Formula  Space group  Case  Theory  Vacuum work function [eV]
YMg5Si  P4/nmm  (112) surface  ML-DFT (PBEsol)  3.76
La3Cu2  I4/mmm  (107) surface  ML-r2SCAN meta-GGA  2.85
La2AgSb2  #186  (10-10) surface plane  ML-r2SCAN+rVV10  3.59
Hf3Ge2As4  #62  (0 1 0) surface plane  ML-r2SCAN+rVV10  4.69